Surrogate-model predictions

Within ML-predicted HSE06, the Be–Li complex (Be$_\text{Al}$–Li$_\text{Al}$) in alpha-alumina (remark: shallow levels aren't counted) is found to have an acceptor ionization energy (−/0) of 1.31 eV.
The Se–Na complex (Se$_\text{Si}$–Na$_\text{i}$) in silicon-I was studied in ML-predicted HSE06 (remark: shallow levels aren't counted), where its charge-state transition level (+/2+) referenced to the VBM equals 0.21 eV.
Interstitial Ta (Ta$_\text{i}$) diffusion in gallium arsenide (F$\bar{4}$3m, #216) (zinc-blende, charge state 0) was studied in ML-estimated r²SCAN, where its migration barrier equals 1.72 eV.
The Sn–vacancy complex (Sn$_\text{Hf}$–V$_\text{O}$) in hafnium oxide (Pca2$_{1}$, #29) was studied in estimated HSE06 (remark: shallow levels aren't counted), where its charge-state transition level (0/2+) referenced to the VBM equals 3.29 eV.
Within surrogate HSE06, Fe on Zn's site next to Y on Zn's site in zinc-blende ZnSe (F-43m) is found to have a pairing energy for (Fe$_\text{Zn}$-Y$_\text{Zn}$)$^{+}$ formed from Fe$_\text{Zn}^{0}$ + Y$_\text{Zn}^{+}$ (positive = bound) of 0.14 eV.
Mo on W's site next to Zn on W's site in 2H-WS2 (P63/mmc) was studied in estimated HSE06 (remark: shallow levels aren't counted), where its acceptor ionization energy (−/0) equals 0.3 eV.
Within ML-estimated HSE06, the C–F complex (C$_\text{O}$–F$_\text{O}$) in wurtzite beryllium oxide (P6$_{3}$mc, #186) is found to have a pairing energy for (C$_\text{O}$-F$_\text{O}$)$^{3-}$ formed from C$_\text{O}^{2-}$ + F$_\text{O}^{-}$ (positive = bound) of -0.1 eV.
Within estimated HSE06, Mg on Si's site next to Si on O's site in HfSiO4 (I41/amd) (remark: shallow levels aren't counted) is found to have a charge-state transition level (4+/5+) referenced to the VBM of 1.41 eV.
Within surrogate r²SCAN, interstitial Cr (Cr$_\text{i}$) diffusion in boron nitride (P6$_{3}$/mmc, #194) (hexagonal, charge state +2) is found to have a migration barrier of 0.44 eV.
Within ML-predicted HSE06, Zn on In's site next to interstitial O in zinc-blende InP (F-43m) is found to have a pairing energy for neutral pair from neutral constituents (positive = bound) of 0.12 eV.
Within estimated HSE06, the Ca–Sc complex (Ca$_\text{Ga}$–Sc$_\text{Ga}$) in wurtzite gallium nitride (P6$_{3}$mc, #186) (remark: shallow levels aren't counted) is found to have a charge-state transition level (−/0) under the CBM of 2.68 eV.
The O–Mn complex (O$_\text{As}$–Mn$_\text{i}$) in CuAu-I ordered In$_{0.5}$Ga$_{0.5}$As (P$\bar{4}$m2, #115) (chemically ordered alloy) was studied in ML-HSE06, where its pairing energy for n-type limit, E$_{F}$ = E$_{c}$ (positive = bound) equals 0.49 eV.
Within ML-HSE06, the C–Co complex (C$_\text{O}$–Co$_\text{i}$) in rutile tin dioxide (P4$_{2}$/mnm, #136) is found to have a pairing energy for neutral pair from neutral constituents (positive = bound) of 2.11 eV.
Within estimated HSE06, the Ga–Ta complex (Ga$_\text{O}$–Ta$_\text{Zr}$) in m-zirconia is found to have a pairing energy for (Ga$_\text{O}$-Ta$_\text{Zr}$)$^{6+}$ formed from Ga$_\text{O}^{5+}$ + Ta$_\text{Zr}^{+}$ (positive = bound) of -0.66 eV.
The Si–Mn complex (Si$_\text{N}$–Mn$_\text{i}$) in wurtzite aluminum nitride (P6$_{3}$mc, #186) was studied in ML-estimated HSE06, where its pairing energy for (Si$_\text{N}$-Mn$_\text{i}$)$^{4+}$ formed from Si$_\text{N}^{2+}$ + Mn$_\text{i}^{2+}$ (positive = bound) equals 0.43 eV.
Within ML-r²SCAN, Cr migration by the interstitial mechanism in Si3N4 (P63/m) (β-phase, charge +3) is found to have a migration barrier of 0.54 eV.